Estimated by a model fitted to DFT

Q: What does estimated r2SCAN+rVV10 give for P2_1/c SrBiO3(010) deposited on Pm-3m SrZrO3(110)?
A: The ideal work of separation (W_sep) is 2.5 J/m².

Q: What does estimated r2SCAN+rVV10 give for P4_2/mnm MoO2(101) deposited on Pnnm CrB4(100)?
A: The ideal work of separation (W_sep) is 3.5 J/m².